BaTl6P2 (R-3c) was studied in ML-r²SCAN, where its B_0 equals 23 GPa.

a-ZrO2 with a Pd3Ba metal gate, with 2 O/nm² at the interface was studied in ML-r²SCAN (remark: a learned potential made the glass; this method failed a lab check), where its effective gate work function φ_m,eff equals 4.3 eV.

Within ML-HSE06, Se3H2 (Cc) is found to have an electronic dielectric constant of 4.7.

amorphous Sb53Sc27Mg14La6 oxynitride with 21% N was studied in an ML model of a learned potential, where its ρ equals 4.8 g/cc.

Within ML-r²SCAN, amorphous N83B17 (remark: a learned potential made the glass) is found to have an E_form of -0.6 eV per atom.

Within ML-DD-RSH-CAM, a Sn_{Al} center in Ga3AlN4 (Cm) (remark: further charges may be stable) is found to have an acceptor ionization energy (0/-) of 4.3 eV.

a-Ge-Mg-O (cation ratio Ge:Mg = 59:41) was studied in ML-r2SCAN+rVV10 (remark: a learned potential made the glass), where its E-modulus equals 90 GPa.

Ag(111) on MoSi2(101) (molybdenum disilicide structure) was studied in ML-r2SCAN+rVV10 (remark: this method failed a lab check), where its ideal work of separation (W_sep) equals 2.4 J m-2.